These calculated values have been blurred a little, so none is exact.

Method: approximate r²SCAN; property: segregation energy per defect; structure: a Σ3(111) GB in Ir with Si segregated to the large-volume substitutional site in a 2-fold supercell; value: about -0.60 eV.
Applied to a zirconium–yttrium defect pair (Zr(Al)–Y(Al)) in 2H-AlN, approximate HSE gives the binding energy (positive if they attract) (between neutral defects) as 0.5 eV.
Approximate r²SCAN | Ag migration by the interstitial mechanism in InGaZnO4 (P2/m, ordered crystalline, charge +2, unpaired electrons: 1) (remark: In r2SCAN a form with the displaced host atom further from the guest, or the host further rearranged, lies up to 0.2 eV below the lowest compact form) | upper bound on the migration barrier (within the (0 0 1) plane) | about 0.95 eV
For a nitrogen–carbon defect pair (N(O)–C(O)) in bixbyite In2O3, approximate HSE gives the binding energy (positive if they attract) (between neutral defects) as about 2.96 eV.
Estimated binding energy (positive if they attract) (between neutral defects) for a selenium–carbon defect pair (Se(As)–C(As)) in zincblende GaAs (F-43m) (approximate HSE): about 2.14 eV.
Evaluating the segregation energy (from the interior of Ge) for B incorporated on Ge or Si sites at the boundary between the Ge layer and the underlying Si(001) (incorporated dose: 1.69x10^14 at/cm2) with approximate HSE gives 0.13 eV.
With exchange and correlation described by approximate PBE0, the transition level above valence band (+1/0) for a vacancy–sulfur defect pair (V(O)–S(O)) in baddeleyite-type HfO2 (remark: a level of S_O–v_O may be missing) is about 4.3 eV.
Evaluating the hole barrier from the lower sheet into the upper for Bi2Se3 on antimonene (remark: unreliable, as it has next to no gap; this method failed a lab check: barrier for holes) with approximate r2SCAN+rVV10 with HSE06 band edges gives 1.32 eV.
Next is migration of the S(O)–V(O) pair in tetragonal SnO (q = 0) (remark: The lowest form's or the saddle's largest moves, in the smaller cell and then in HSE06, add up to over 0.8 Å, so HSE06's value is less sure), where approximate r²SCAN puts the migration barrier (within the (0 0 1) plane) at about 1.37 eV.
The approximate r2SCAN (VASP, relaxed) number for the segregation energy from the bulk of substitutional As on Si site 2 (3 Ge and 1 Si neighbors) in layer 4 of the a-Ti0.50(Si,Ge)0.50/Si0.5Ge0.5 interface (sample 2) is -0.4 eV.
Our approximate r²SCAN estimate of the binding energy (positive if they attract) (P_C(+1) + C_i(0) → P_C–C_i(+1)) for a carbon–phosphorus defect pair (C(i)–P(C)) in diamond (C) (remark: P_C–C_i(+1) is lower with its parts further apart) is about 1.11 eV.
With approximate r2SCAN+rVV10 with HSE06 band edges, the hole barrier from the lower sheet into the upper for the WSe2/W0.75Mo0.25Se2 vdW heterojunction (remark: this method failed a lab check: barrier for holes) is about 0.41 eV.
In the case of the P-6m2 TaN (10-11)/P21/c Pb2O3 (100) interface (remark: this method failed a lab check: a barrier's change between two metals on one substrate), the hole barrier from approximate r2SCAN+rVV10 with HSE06 band edges is 1.6 eV.
Approximate r²SCAN | Ga migration by the vacancy mechanism in Mo (Im-3m, bcc, on Mo's site, paired with a vacancy of Mo) | activation energy of diffusion | 4.34 eV
With the approximate r2SCAN with HSE06 band edges functional, the electron barrier for Y5Si3 deposited on CdSe (10-10) (remark: this method failed its lab check) works out to about -0.09 eV.
For the conduction offset (film less substrate) of a P-4m2 AlInAs2 (112) [zincblende (110)]/Fm-3m K2SiF6 (110) stack, approximate r2SCAN+rVV10 with HSE06 band edges yields about -1.89 eV.
